At the ML-r2SCAN+rVV10 level, the tantalum diselenide–monolayer indium monoselenide interface shows an unrelaxed separation energy per unit area of 0.24 J/m2.